compound	space group	theory	result
P-3m1 Sb2Te(0001) on Pm-3m Ba3SnO(100)	-	ML-r²SCAN+rVV10	ΔΦ (Sb2Te relative to Ba3SnO) 1.67 eV
orthorhombic Na2RuO4	#70	ML-r2SCAN meta-GGA	net magnetization 0.001 T